Within ML-r2SCAN with HSE06 band edges, a Cl dopant on an O site (ClO) in LuNbO₄ (P2/c, monoclinic) (remark: further charges may be stable) is found to have a transition level above valence band (0/-1) of 4.26 eV.

SrPd₄N₈ (R3̄m, rhombohedral) was studied in ML-r2SCAN, where its formation energy equals 0.11 eV/atom.

Within ML-r2SCAN with HSE06 band edges, the Ni₃Sn₄/GaAs(110) metal-semiconductor junction (remark: this method failed a lab check) is found to have an electron barrier of 0.73 eV.

Within ML-r2SCAN, the LaPd₃/AlGaAs₂(001) metal-semiconductor junction is found to have an interface energy of 0.11 J/m².

Within ML-r2SCAN+U, Fe₄Sn₆Mo₅O₃₀ (P4₂/mnm, tetragonal) is found to have a hole mass of 13.1 m_e.

Within ML-r2SCAN, a (010) slab of NiPdB (Pmn2₁, orthorhombic) is found to have a surface energy of 1.85 J/m2.

A dilute Si impurity in bcc W was studied in ML-r2SCAN, where its heat of solution from its element equals 0.53 eV.

Within ML-HSE06, amorphous 46.2GeO₂·16.2Sc₂O₃·28.7MgO·8.8Y₂O₃ (remark: a learned potential made the glass) is found to have a predicted gap with tail states of 4.91 eV.

Within ML-r2SCAN, Ca₄N₂HBr (R3̄m, rhombohedral) is found to have a predicted band gap of 2.69 eV.

BiZn15V16O48 (P1) was studied in ML-r2SCAN+U, where its shear modulus equals 49 GPa.

Within ML-r2SCAN, Ta₄Ti₄Ga₃C₄ (P4/nmm, tetragonal) is found to have a shear modulus of 122 GPa.

Within ML-HSE06, Rb2Cu3ZrF12 (R-3m) is found to have an electronic permittivity of 2.16.